## Cu3VSe4 (110)/Li3PO4 (100) interface
ML-r²SCAN+rVV10 results
remark: this method failed a lab check
W_sep: 0.56 J/m²

## W (110) on top of B-terminated VB2 (0001)
ML-r²SCAN+rVV10 results
remark: this method failed a lab check
W_sep: 5.74 J/m²

## Lu3RuCl8 in P63mc
ML-HSE06+D3 results
predicted band gap: 1.30 eV

## Mg6TeO12 in R-3, (0001) surface, from the bulk band edges
ML-r2SCAN results
ionization potential: 7.11 eV